Properties predicted by machine learning for known or invented materials (not first-principles results).

formula	method	remark	estimated bandgap energy with band tails omitted [eV]
amorphous Si–Sb–Te–Se (5 at.% Si, 24 at.% Sb, 62 at.% Te and 9 at.% Se)	ML-r2SCAN+D3	a learned potential made the glass	1.0
amorphous Ge–Si–Te (28 at.% Ge, 12 at.% Si and 60 at.% Te)	ML-hybrid DFT (HSE06)	a learned potential made the glass	1.4